| Crystal | Method | Remark | Valence band lineup (first layer measured from the second layer) [eV] |
|---|---|---|---|
| GaSb/In0.0625Ga0.9375Sb on InAs(001) | ML-HSE06 with spin–orbit coupling | this method failed a lab check | -0.03 |
| In0.125Al0.875As0.9375Sb0.0625/Al0.1875Ga0.8125As0.6875Sb0.3125 on InP(001) | ML-HSE06 with spin–orbit coupling | this method failed a lab check | -0.55 |
| In0.625Al0.375As/In0.6875Al0.3125P on In0.625Al0.375As(001) | ML-HSE06 with spin–orbit coupling | this method failed a lab check | 0.26 |
| Cd0.4375Mg0.5625S/In0.25Al0.0625Ga0.6875P on GaAs(001) | ML-HSE06 with spin–orbit coupling | this method failed a lab check | -1.54 |
| Zn$_{0.8125}$Cd$_{0.1875}$S$_{0.1875}$Se$_{0.8125}$/Al$_{0.1875}$Ga$_{0.8125}$P$_{0.5}$Sb$_{0.5}$, strained to Ge (110) | ML-HSE06 with spin–orbit coupling | this method failed a lab check | -1.33 |
| Ga$_{0.375}$In$_{0.625}$P/In$_{0.5}$Ga$_{0.5}$As$_{0.625}$P$_{0.375}$, strained to GaAs (110) | ML-HSE06 with spin–orbit coupling | this method failed a lab check | -0.39 |
| In$_{0.1875}$Ga$_{0.8125}$As$_{0.25}$Sb$_{0.75}$/Zn$_{0.375}$Cd$_{0.25}$Mg$_{0.375}$Se$_{0.9375}$Te$_{0.0625}$, strained to GaSb (001) | ML-HSE06 with spin–orbit coupling | this method failed a lab check | 1.44 |
| Al0.5Ga0.5As0.5625P0.4375/GaAs0.8125Sb0.1875 on GaAs(001) | ML-HSE06 with spin–orbit coupling | this method failed a lab check | -0.74 |
| AlAs0.125Sb0.875/InAs0.1875P0.75Sb0.0625 on InAs(001) | ML-HSE06 with spin–orbit coupling | this method failed a lab check | 0.25 |
| Ge$_{0.625}$Si$_{0.375}$/Mg$_{0.8125}$Zn$_{0.1875}$S, strained to Si$_{0.875}$Ge$_{0.125}$ (001) | ML-HSE06 with spin–orbit coupling | this method failed a lab check | 2.44 |
| In0.8125Al0.1875Sb/In0.875Al0.125Sb on In0.875Al0.125Sb(001) | ML-HSE06 with spin–orbit coupling | this method failed a lab check | -0.02 |
| Ga$_{0.125}$In$_{0.875}$As/Al$_{0.75}$Ga$_{0.25}$As$_{0.1875}$Sb$_{0.8125}$, strained to InSb (110) | ML-HSE06 with spin–orbit coupling | this method failed a lab check | -0.09 |